Source of all values: a machine-learned model estimating the named method's output, not calculations or measurements. Some random noise has been added.

Method: estimated DFT-HSE06; property: total cluster binding energy; structure: a vacancy whose nearest neighbours include two Sn and one S in diamond cubic Si (Fd-3m) (remark: all defects neutral); value: 4.7 eV.
The estimated DFT-HSE06 prediction for the binding energy (positive if they attract) (between neutral defects) of the S–N complex (S_{Si}–N_{i}) in zinc blende SiGe (ordered alloy phase) is 1.5 eV.
For the pair binding energy (positive if bound) for neutral pair from neutral constituents of a boron–carbon defect pair (B<sub>Ge</sub>–C<sub>i</sub>) in diamond-cubic germanium (Fd-3m, no. 227), estimated DFT-HSE06 yields about 2.00 eV.
Method: estimated DFT-HSE06; property: binding energy (positive if they attract) (between neutral defects); structure: a substitutional Sc impurity at the Ge site paired with interstitial Sc in zincblende SiGe (an ordered alloy); value: 2.2 eV.
Next is a single vanadium interstitial added to a vacant site bordered by three Se in substitutional positions in α-Ge, where estimated DFT-HSE06 puts the sequential binding energy (energy with which the preformed neutral cluster holds one further neutral interstitial) at 1.76 eV.
The estimated DFT-HSE06 functional places the interstitial trapping energy for one oxygen atom in an interstitial position bound to the BV complex in α-germanium (remark: all defects neutral) at 2.32 eV.
The estimated DFT-HSE06 association energy for neutral pair from neutral constituents (energy cost of separating the pair) for a nearest-neighbor $\mathrm{Cl_{Si}}$–$\mathrm{Re_{Si}}$ pair in diamond cubic elemental silicon is 1.9 eV.
The estimated DFT-HSE06 value of the interstitial detachment energy (cost of moving the added interstitial far from the cluster, all species neutral) for the W_i defect added to a dopant-vacancy complex of composition BV in diamond cubic Si (Fd-3m, cubic) is 3.9 eV.
Note on an extra sulfur atom between lattice sites attached to a complex of one vacancy and four Bi on adjoining lattice sites in diamond-cubic germanium (Fd-3m) (remark: all defects neutral): interstitial trapping energy with estimated DFT-HSE06 is about 0.9 eV.
For reference, the estimated DFT-HSE06 binding energy E_b (positive means attraction) for neutral defects for a Ru interstitial defect adjacent to a Nb interstitial defect in zinc-blende SiGe (ordered mixed crystal) is 0.88 eV.
Based on estimated DFT-HSE06, the binding energy E$_b$ for neutral defects (> 0 is attractive) for a nearest-neighbor $\mathrm{V_{Ge}}$–$\mathrm{Zn_{Ge}}$ pair in zinc-blende SiGe (ordered arrangement of the alloy atoms) is estimated at 1.69 eV.
Within estimated DFT-HSE06, the binding energy (neutral pair from neutral constituents, positive means attraction) for Fe on Ge's site next to interstitial Ti in diamond-cubic Ge (Fd-3m) comes to 2.4 eV.
Density functional theory with estimated DFT-HSE06 puts the E<sub>b</sub> (neutral pair from neutral constituents, positive if bound) for a calcium substitutional on germanium paired with an interstitial scandium atom (Ca<sub>Ge</sub>–Sc<sub>i</sub>) in zinc-blende Si<sub>0.5</sub>Ge<sub>0.5</sub> (ordered alloy) at 2.5 eV.
The estimated DFT-HSE06 prediction for the binding energy (positive if they attract) (between neutral defects) of the Sc interstitial next to an In-for-Si substitution in zinc-blende Si0.5Ge0.5 (atomically ordered alloy) is about 1.9 eV.
In the case of the complex formed by a substitutional tungsten dopant and a substitutional antimony dopant in α-germanium, the pair binding energy (neutral defects, energy released on pairing) from estimated DFT-HSE06 is about 1.1 eV.
Modelling Co on the Si site paired with interstitial C in zinc-blende SiGe (atomically ordered alloy) with estimated DFT-HSE06, one finds that the complex binding energy (positive if bound) for neutral pair from neutral constituents is 1.8 eV.
Result for a vacancy of Ge next to Cu on Ge's site in diamond-cubic Ge (Fd-3m), estimated DFT-HSE06 level, pairing energy for neutral pair from neutral constituents (positive means attraction): 1.28 eV.
